ML estimates

ML-r²SCAN gives U$_{4}$PtSi$_{3}$ (Pmm2, no. 25) an estimated E$_{g}$ (with SOC) of 0.00 eV.
ML-r2SCAN+U gives Sr$_{3}$Zn$_{2}$O$_{6}$ (I4/mmm, no. 139) a max. plasma freq. of 2.82 eV.
ML-r²SCAN gives Th$_{3}$As$_{4}$ (I$\bar{4}$3d, no. 220) a polaron binding energy for electrons of 6 meV.
ML-r2SCAN+U gives AgCoMnO4 (P4122) a magnetic polarization J of 0.455 T.